Neural-network predictions (not calculations).

compound & symmetry & theory & result \\
\hline
V3RhAu intermetallic & #107 & ML-r²SCAN & plasma frequency 3.05 eV \\
copper manganese niobium sulfide CuMnNbS4 & #44 & ML-HSE06 & estimated band gap 0.00 eV \\